Formula & Space group & Functional & Result \\
\hline
orthorhombic Yb8P3OSe4 & Amm2 & ML-DFT-r2SCAN & rms Fermi velocity 0.9 ×10⁵ m/s \\
Mn3O2(PtO3)2 & C2/c & ML-r2SCAN+U+rVV10 & lead of parallel spins over the best other order -13 meV per magnetic atom \\